Machine-learning estimates for materials that may not exist:

PdCoO2(01-12) [R-3m] grown on WSi2(001) [I4/mmm] was studied in ML-r2SCAN+rVV10 (remark: this method failed a lab check), where its work of separation equals 2.83 J/m².
MgS(100) [Fm-3m] grown on Ca4P2O(101) [I4/mmm] was studied in ML-r2SCAN+rVV10 (remark: this method failed a lab check), where its work of separation equals 0.72 J/m².
Ca3WO6(10-1) [P2_1/c] grown on CuInS2(101) [I-42d] was studied in ML-r2SCAN+rVV10 (remark: this method failed a lab check), where its work of separation equals 1.14 J/m².
ScAl3(111) [Pm-3m] grown on Cs2SnCl6(111) [Fm-3m] was studied in ML-r2SCAN+rVV10 (remark: this method failed a lab check), where its work of separation equals 0.58 J/m².
Within ML-r2SCAN+rVV10, KN3(100) [I4/mcm] grown on ZrRu(111) [Pm-3m], fit 2 (remark: this method failed a lab check) is found to have a work of separation of 1.38 J/m².
Within ML-r2SCAN+rVV10, CoB(110) [Pnma] grown on Cu(110) [Fm-3m], fit 4 (remark: this method failed a lab check) is found to have a work of separation of 3.82 J/m².
Within ML-r2SCAN+rVV10, Cu6Sn5(001) [C2/c] grown on InSb(110) [F-43m] (remark: this method failed a lab check) is found to have a work of separation of 1.05 J/m².
Sb2Te(0001) [P-3m1] grown on W(100) [Im-3m], fit 2 was studied in ML-r2SCAN+rVV10 (remark: this method failed a lab check), where its work of separation equals 2.96 J/m².
BaO(100) [Fm-3m] grown on Cu2CdGeSe4(001) [I-42m] was studied in ML-r2SCAN+rVV10 (remark: this method failed a lab check), where its work of separation equals 0.78 J/m².
I-42d ZnSnP2(110) on I-42d CuGaS2(101) was studied in ML-r2SCAN+rVV10 (remark: this method failed a lab check), where its work of separation equals 1.00 J/m².
Within ML-r2SCAN+rVV10, Nb3B4(001) [Immm] grown on HfO2(111) [Fm-3m] (remark: this method failed a lab check) is found to have a work of separation of 2.05 J/m².
Within ML-r2SCAN+rVV10, AlSb(110) [F-43m] grown on HfO2(110) [Fm-3m] (remark: this method failed a lab check) is found to have a work of separation of 1.04 J/m².